Estimates for ideal, clean interfaces

Within ML-r2SCAN+rVV10, C2/m BaBiO3(010) on Fm-3m CaO(100) is found to have a work of separation of 0.91 J/m². the Pt3Sn(111)/La2O3(0001) (A-type sesquioxide type) interface was studied in ML-r2SCAN+rVV10 (remark: this method failed a lab check: a work of adhesion's change between two substrates), where its work of separation equals 1.15 J/m². Within ML-r2SCAN+rVV10, an YGe(111)/Hf(10-10) stack is found to have a work of separation of 2.71 J/m². I4/mmm TiH2(101) on P-31m PbSb2O6(11-20) was studied in ML-r2SCAN+rVV10 (remark: this method failed a lab check: work of separation), where its work of separation equals 2.66 J/m². Within ML-r2SCAN+rVV10, a CuSe2(010)/CaTi2O4(001) stack is found to have a work of separation of 1.54 J/m². a Nb2C(100)/VB(001) stack was studied in ML-r2SCAN+rVV10, where its work of separation equals 3.97 J/m². a Ni2In3(0001)/hexagonal YSi2(10-11) stack was studied in ML-r2SCAN+rVV10, where its work of separation equals 1.69 J/m². Within ML-r2SCAN+rVV10, a BaS3(100)/LaOS(111) stack is found to have a work of separation of 0.67 J/m². Cmcm Pd3Te2(010) on I-42d CaGeN2(001) was studied in ML-r2SCAN+rVV10 (remark: this method failed a lab check: work of separation), where its work of separation equals 1.6 J/m². Within ML-r2SCAN+rVV10, a NbIr3(100)/Ir3Ge7(100) stack is found to have a work of separation of 4.02 J/m². a TlBr(100)/InGaN2(100) [wurtzite (11-20)] stack was studied in ML-r2SCAN+rVV10, where its work of separation equals 0.71 J/m². Within ML-r2SCAN+rVV10, Pm-3m YbHg(110) on P-6m2 TaN(10-10) is found to have a work of separation of 2.01 J/m².